formula; symmetry; theory; α_dir(589 nm) [per μm]
Ba1 F8 Ir1 Na2; I-4m2; ML-r2SCAN shifted to the HSE06 gap; 0.0
Ag2 Bi1 Ge1 O5; P-1; ML-r2SCAN+rVV10 shifted to the HSE06 gap; 14.4
Cu2BaSiO2S2; Fmm2; ML-r2SCAN shifted to the HSE06 gap; 0.0
Ce5 F7 O4; C2; ML-r2SCAN shifted to the HSE06 gap; 0.0
Ga3 Mg2 O8 Y1; Pmc2₁; ML-r2SCAN+U shifted to the HSE06 gap; 0.0
Br12 Cd2 Cs2 Mg1 Rb2 Sr1; Fm-3m; ML-r2SCAN+rVV10 shifted to the HSE06 gap; 0.0
Br8 Fe2 Y1; Cm; ML-r2SCAN+U+rVV10 shifted to the HSE06 gap; 0.7
F2 O3 Pb2 Si1; Pbcn; ML-r2SCAN shifted to the HSE06 gap; 0.0
Ag4 Al3 Br1 Ge3 O12; P-43n; ML-r2SCAN shifted to the HSE06 gap; 0.0
Al2 N4 Sr3; C2/c; ML-r2SCAN shifted to the HSE06 gap; 0.0
Bi2 Hg2 K12 P4 Zn1; P-1; ML-r2SCAN+rVV10 shifted to the HSE06 gap; 15.1
C₃₄H₂₂As₄O₈; P-1; ML-r2SCAN+rVV10 shifted to the HSE06 gap; 0.0